These calculated values have been blurred a little, so none is exact.

We consider N on O's site next to a vacancy of Sc in cubic Sc2O3 (Ia-3), for which the approximate DFT-r2SCAN lowest energy found at a separation of 4.0 Å relative to the nearest-neighbor pair (charge state -4) is about -0.7 eV.
Within the approximate DFT-r2SCAN approximation, the lowest energy found at a separation of 3.99 Å relative to the nearest-neighbor pair (charge state -2) for N on O's site next to N on O's site in cubic Sc2O3 (Ia-3) takes the value about 0.19 eV.
If approximate DFT-r2SCAN is used for the carbon-sulfur pair (C_P–S_P) in cubic InP (F-43m, #216), the resulting lowest energy found at a separation of 5.91 Å relative to the nearest-neighbor pair (charge state 0) is 0.14 eV.
Entry for P on Se's site next to a vacancy of W in 2H-WSe2 (P63/mmc) (remark: P_Se–v_W can rearrange into a lower defect): approximate DFT-r2SCAN lowest energy found at a separation of 4.14 Å relative to the nearest-neighbor pair (charge state -1) = -0.1 eV.
Our approximate DFT-r2SCAN estimate of the lowest energy found at a separation of 4.07 Å relative to the nearest-neighbor pair (charge state -2) for C on O's site next to Zr on Hf's site in HfO2 (Pca21) is 0.04 eV.
The approximate DFT-r2SCAN result for the lowest energy found at a separation of 4.5 Å relative to the nearest-neighbor pair (charge state -1) of the germanium-lithium pair (Ge_Ga–Li_Ga) in wurtzite GaN (P63mc, #186) is 0.48 eV.
The lowest energy found at a separation of 4.98 Å relative to the nearest-neighbor pair (charge state -2) obtained with approximate DFT-r2SCAN for the vacancy-vacancy pair (V_Hf–V_O) in baddeleyite-type HfO2 is about 1.9 eV.
The table lists the approximate DFT-r2SCAN lowest energy found at a separation of 4.77 Å relative to the nearest-neighbor pair (charge state +2) for F on S's site next to F on S's site in 2H-MoS2 (P63/mmc) (remark: F_S–F_S(+2) has its parts in two layers) as about -0.15 eV.
The value we adopt for the approximate DFT-r2SCAN lowest energy found at a separation of 4.67 Å relative to the nearest-neighbor pair (charge state -2) of the nitrogen-nitrogen pair (N_O–N_O) in cubic Y2O3 is 0.1 eV.
The predicted lowest energy found at a separation of 4.98 Å relative to the nearest-neighbor pair (charge state +1) for C on O's site next to W on In's site in bixbyite In2O3 (Ia-3) (remark: a level of C_O–W_In may be missing), using approximate DFT-r2SCAN, is about 1.93 eV.
The predicted lowest energy found at a separation of 5.68 Å relative to the nearest-neighbor pair (charge state +2) for the sulfur-tin pair (S_Ge–Sn_Ge) in diamond-cubic Ge, using approximate DFT-r2SCAN, is about 0.26 eV.
Modelling the barium-nitrogen pair (Ba_Hf–N_O) in monoclinic HfO2 with approximate DFT-r2SCAN, one finds that the lowest energy found at a separation of 4.92 Å relative to the nearest-neighbor pair (charge state -3) is -0.65 eV.
Turning to Be on Si's site next to P on C's site in 4H-SiC (P63mc), the approximate DFT-r2SCAN lowest energy found at a separation of 3.61 Å relative to the nearest-neighbor pair (charge state -1) amounts to 1.0 eV.
Approximate DFT-r2SCAN lowest energy found at a separation of 5.45 Å relative to the nearest-neighbor pair (charge state +2) for the selenium-tin pair (Se_Si–Sn_Si) in diamond cubic Si (Fd-3m, #227): about 0.35 eV.
Question: For the boron-scandium pair (B_C–Sc_Si) in 4H-SiC (remark: B_C–Sc_Si can rearrange into a lower defect), what is the lowest energy found at a separation of 3.61 Å relative to the nearest-neighbor pair (charge state -2) in approximate DFT-r2SCAN? Answer: about -0.77 eV.
We consider the carbon-scandium pair (C_N–Sc_Al) in w-AlN, for which the approximate DFT-r2SCAN lowest energy found at a separation of 4.37 Å relative to the nearest-neighbor pair (charge state -1) is about 0.2 eV.
The approximate DFT-r2SCAN functional places the lowest energy found at a separation of 3.84 Å relative to the nearest-neighbor pair (charge state -4) for C on O's site next to Sr on Hf's site in monoclinic HfO2 (P21/c) at about -1.22 eV.
